Properties predicted by machine learning for possibly hypothetical materials (not first-principles results)

[ML-DFT-HSE06] K2BiIO6 (No. 225), point defect I_i (remark: further charges may be stable): (0/+1) level relative to the valence band maximum = 1.69 eV
[ML-r2SCAN+rVV10 with HSE06 band edges] cubic TiRu(111)/orthorhombic SrH2(001) (remark: this method failed a lab check): electron injection barrier = 0.92 eV
[ML-DFT-r2SCAN] CaSe(100) surface (No. 225): IP = 4.99 eV
[an ML model of a dielectric-dependent hybrid + spin-orbit coupling] β-AlGaO3–β-(AlxGa1−x)2O3 (x = 0.75) heterointerface on β-Al0.5In0.5GaO3(010) (remark: this method failed a lab check): VBM of the first layer relative to the second layer = 0.15 eV
[ML-HSE06 on a learned potential's paths] Li14Mn2O9 (No. 147), Li vacancy diffusion, ion charge: 1, path: the easiest: diffusion barrier = 0.61 eV
[ML-HSE06 + spin-orbit coupling] In0.1875Al0.8125As0.4375P0.5625–AlAs heterointerface on GaP(001) (remark: this method failed a lab check): CBM of the second layer relative to the first layer = -0.01 eV
[ML-DFT-PBEsol] Zr10Ti10Mn17N40 (P-3m1): shear modulus of elasticity = 133 GPa
[ML-r2SCAN+rVV10 with HSE06 band edges] cubic Si(111)/cubic Si(100) heterostructure, lattice match 2: VBM of the film relative to the substrate = -0.01 eV
[ML-r2SCAN+rVV10 with HSE06 band edges] Ba2CaAl2As4 (No. 12), point defect Ba_Ca, growth conditions most conducive to defect formation (remark: further charges may be stable): E_form (EF at midgap) = 0.77 eV
[ML-r2SCAN+rVV10] C12H8CuIN4 (No. 2): shear modulus of elasticity = 6.1 GPa
[ML-DFT-HSE06] Rb5IO6 (No. 12): predicted electronic band gap = 3.24 eV
[ML-HSE06 + spin-orbit coupling] In0.8125Al0.1875As0.5P0.5/In0.5Al0.5As0.5625Sb0.4375 on InP(001) (remark: this method failed a lab check): CBM of the second layer relative to the first layer = 0.43 eV